Calculated results with some random noise added

approximate HSE run on monoclinic HfO2 in P21/c, pair made of a substitutional F impurity at the O site and a missing O atom finished: binding energy (positive if they attract) (between neutral defects) = 0.06 eV